Estimated by a model fitted to DFT

Task: estimate the ML-HSE06 result for interstitial K next to interstitial O in monoclinic HfO2 [P21/c].
Answer: association energy (isolated defects minus complex) for K_{i}¹⁺ + O_{i}⁰ ⇌ (K_{i}–O_{i})¹⁺ 0.29 eV

Task: estimate the ML-predicted HSE06 result for Sn_{C}-O_{C} in 3C-silicon carbide.
Answer: association energy (isolated defects minus complex) for neutral pair from neutral constituents 1.32 eV